Machine-learning estimates, not calculations

ML-HSE06 run on wurtzite GaN (P63mc), Li on Ga's site next to Sn on Ga's site finished: E_bind for Fermi level at the conduction band minimum (energy released on pairing) = 1.01 eV
ML-predicted HSE06 run on 3C-SiC, B substituting for C next to Fe in an interstitial position finished: E_bind for Fermi level at the valence band maximum (energy released on pairing) = 1.84 eV
ML-predicted HSE06 run on diamond cubic Si (Fd-3m), Ag on Si's site next to In on Si's site finished: E_bind for Ag_Si[0] + In_Si[1-] ⇌ (Ag_Si–In_Si)[1-] (energy released on pairing) = 0.87 eV
ML-estimated HSE06 run on low quartz (SiO2), C substituting for O next to Sb substituting for Si finished: E_bind for C_O[1+] + Sb_Si[1+] ⇌ (C_O–Sb_Si)[2+] (energy released on pairing) = 0.97 eV
estimated HSE06 run on theta-Al2O3 (#12), Br substituting for O next to Nb substituting for Al finished: E_bind for Br_O[1+] + Nb_Al[0] ⇌ (Br_O–Nb_Al)[1+] (energy released on pairing) = 0.55 eV
ML-estimated HSE06 run on zinc-blende GaAs (F-43m), Si on As's site next to interstitial C finished: E_bind for Si_As[1-] + C_i[0] ⇌ (Si_As–C_i)[1-] (energy released on pairing) = 0.58 eV
surrogate HSE06 run on bixbyite In2O3 (Ia-3), Li on In's site next to N on O's site finished: E_bind for neutral defects (energy released on pairing) = 3.38 eV
estimated HSE06 run on AlN, Mg substituting for Al next to Ta substituting for Al finished: E_bind for Mg_Al[1-] + Ta_Al[0] ⇌ (Mg_Al–Ta_Al)[1-] (energy released on pairing) = 0.12 eV
surrogate HSE06 run on ferroelectric orthorhombic HfO2, Cu substituting for Hf next to Nb substituting for Hf finished: E_bind for Cu_Hf[3-] + Nb_Hf[1-] ⇌ (Cu_Hf–Nb_Hf)[4-] (energy released on pairing) = -0.21 eV
ML-estimated HSE06 run on beta-Ga2O3, Mg substituting for Ga next to Ta substituting for Ga finished: E_bind for Mg_Ga[0] + Ta_Ga[2+] ⇌ (Mg_Ga–Ta_Ga)[2+] (energy released on pairing) = 0.34 eV
ML-estimated HSE06 run on InP, Ge substituting for In next to a vacant In site finished: E_bind for neutral defects (energy released on pairing) = 1.23 eV
ML-estimated HSE06 run on InGaZnO4 (#10), Be substituting for Ga next to Lu substituting for Ga, alloy in an ordered configuration finished: E_bind for neutral defects (energy released on pairing) = 0.32 eV
estimated HSE06 run on 2H-WSe2 (P63/mmc), F on Se's site next to interstitial N finished: E_bind for neutral defects (energy released on pairing) = 1.44 eV
ML-HSE06 run on monoclinic ZrO2, Se substituting for O next to Sr substituting for Zr finished: E_bind for Se_O[2+] + Sr_Zr[2-] ⇌ (Se_O–Sr_Zr)[0] (energy released on pairing) = 1.45 eV
ML-estimated HSE06 run on zinc-blende Si0.5Ge0.5, Bi substituting for Si next to H in an interstitial position, alloy in an ordered configuration finished: E_bind for neutral defects (energy released on pairing) = 1.62 eV
surrogate HSE06 run on ordered Hf0.5Zr0.5O2 (#7), Cd substituting for Zr next to Mg substituting for Hf, alloy in an ordered configuration finished: E_bind for Cd_Zr[2-] + Mg_Hf[2-] ⇌ (Cd_Zr–Mg_Hf)[4-] (energy released on pairing) = -0.47 eV
ML-HSE06 run on rhombohedral LaAlO3 (R-3c), Be on La's site next to Na on La's site finished: E_bind for neutral defects (energy released on pairing) = 1.1 eV
surrogate HSE06 run on anatase TiO2 (I41/amd), B on Ti's site next to interstitial Na finished: E_bind for B_Ti[1-] + Na_i[1+] ⇌ (B_Ti–Na_i)[0] (energy released on pairing) = 0.68 eV
ML-estimated HSE06 run on Si2N2O (Cmc21), N on O's site next to Re on Si's site finished: E_bind for Fermi level at the valence band maximum (energy released on pairing) = 1.15 eV
estimated HSE06 run on 2H-MoS2 (#194), Cu substituting for Mo next to N substituting for S finished: E_bind for Cu_Mo[0] + N_S[0] ⇌ (Cu_Mo–N_S)[0] (energy released on pairing) = 0.34 eV